Estimates for ideal, clean interfaces

We ran estimated r2SCAN+rVV10 on TbMg (100) [Pm-3m] on a ZnGa2O4 (100) [Fd-3m] substrate (remark: this method failed a lab check: work of separation) and found that its work of separation is 4 J/m². When AlP (100) [F-43m] on an Y3TaO7 (010) [C222_1] substrate is calculated with estimated r2SCAN+rVV10, the work of separation is 1.6 J/m².